Surrogate-model predictions

According to ML-predicted hybrid DFT (HSE06), Ba replacing Mo next to Mn replacing Mo (Ba_Mo–Mn_Mo) in molybdenite (MoS2) (P6_3/mmc) (remark: shallow levels aren't counted) has an E(0/1-) - E_VBM of 0.43 eV.

At the surrogate hybrid DFT (HSE06) level, Hf replacing Al next to Li replacing Al (Hf_Al–Li_Al) in sapphire (Al2O3) (remark: shallow levels aren't counted) shows an E(0/1-) - E_VBM of 1.08 eV.

According to ML-hybrid DFT (HSE06), Na replacing Si next to interstitial N (Na_Si–N_i) in α-quartz O2Si (P3_221) (remark: shallow levels aren't counted) has an E(1+/0) - E_VBM of 1.82 eV.

At the ML-predicted hybrid DFT (HSE06) level, Se replacing O next to interstitial F (Se_O–F_i) in monoclinic O2Zr (remark: shallow levels aren't counted) shows an E(2+/1+) - E_VBM of 1.18 eV.

At the surrogate hybrid DFT (HSE06) level, Br replacing N next to interstitial K (Br_N–K_i) in wurtzite GaN (remark: shallow levels aren't counted) shows an E(3+/1+) - E_VBM of 2.45 eV.

At the ML-hybrid DFT (HSE06) level, Cu replacing Hf next to P replacing Hf (Cu_Hf–P_Hf) in m-HfO2 (remark: shallow levels aren't counted) shows an E(4-/6-) - E_VBM of 5.65 eV.

According to ML-predicted hybrid DFT (HSE06), N replacing S next to Zn replacing W (N_S–Zn_W) in tungstenite (S2W) (P6_3/mmc) (remark: shallow levels aren't counted) has an E(0/1-) - E_VBM of 0.24 eV.

At the ML-predicted hybrid DFT (HSE06) level, Ba replacing Ge next to a Ge vacancy defect (Ba_Ge–Vac_Ge) in rutile GeO2 (P4_2/mnm) (remark: shallow levels aren't counted) shows an E(4-/6-) - E_VBM of 3.11 eV.

At the estimated hybrid DFT (HSE06) level, Ba on Hf's site next to interstitial Be in HfZrO4 (Pc) (an ordered alloy) (remark: shallow levels aren't counted) shows an E(0/2-) - E_VBM of 4.62 eV.

At the estimated hybrid DFT (HSE06) level, Sb replacing In next to W replacing Ga (Sb_In–W_Ga) in CuAu-I ordered As2GaIn (atomically ordered alloy) (remark: shallow levels aren't counted) shows an E(2+/1+) - E_VBM of 0.54 eV.

According to surrogate hybrid DFT (HSE06), interstitial Fe next to interstitial Fe in C (Fd-3m) (remark: shallow levels aren't counted) has an E(1+/0) - E_VBM of 3.18 eV.

According to ML-predicted hybrid DFT (HSE06), Ag on Si's site next to a vacancy of Hf in HfSiO4 (I41/amd) (remark: shallow levels aren't counted) has an E(5-/6-) - E_VBM of 3.28 eV.